Rough figures, taken from calculations and perturbed at random

At the approximate HSE level, a pair made of an Al substitutional on Si and an O interstitial defect in 4H-SiC (P6_3mc) shows an association energy (isolated defects minus complex) for neutral defects of 1.48 eV. According to approximate HSE, a pair made of a B substitutional and an In substitutional in c-Si has an association energy (isolated defects minus complex) for B_Si′ + In_Si′ -> (B_Si-In_Si)′′ of -0.14 eV. At the approximate HSE level, a vacancy of O next to interstitial H in monoclinic HfO2 (P21/c) shows an association energy (isolated defects minus complex) for V_O′ + H_i′ -> (V_O-H_i)′′ of 0.46 eV. At the approximate HSE level, F on N's site next to Mg on Ga's site in wurtzite GaN (P63mc) shows an association energy (isolated defects minus complex) for F_N^{••} + Mg_Ga′ -> (F_N-Mg_Ga)^{•} of 1.33 eV.